Machine-learning estimates, not calculations

| compound | method | remark | result |
|---|---|---|---|
| Be(0001) on MoN(10−11) (δ-MoN structure) | ML-predicted r2SCAN+rVV10 | this method has passed no lab check, and failed one on pairs that react | work of interfacial separation per unit area 3.4 J/m^2 |
| RuTe2(111)/K2S(111) junction | ML-predicted r2SCAN+rVV10 | - | interface separation energy 0.4 J/m^2 |
| Al(100)/Ti(10-10) junction | ML-predicted r2SCAN+rVV10 | - | interface separation energy 3.6 J/m^2 |
| W2B(001)/SrO2(001) junction | ML-predicted r2SCAN+rVV10 | this method failed a lab check: work of separation | interface separation energy 5.6 J/m^2 |
| ThIr5(10-10)/TiH2(101) junction | ML-predicted r2SCAN+rVV10 | - | interface separation energy 3.3 J/m^2 |
| Pnma NiGe(001) on Fm-3m NiSi2(111) | ML-predicted r2SCAN+rVV10 | - | interface separation energy 2.3 J/m^2 |
| Sr4P2O(001)/NaF(100) junction | ML-predicted r2SCAN+rVV10 | - | interface separation energy 0.5 J/m^2 |
| bcc W(111)/cubic La(111) junction | ML-predicted r2SCAN+rVV10 | - | interface separation energy 3.6 J/m^2 |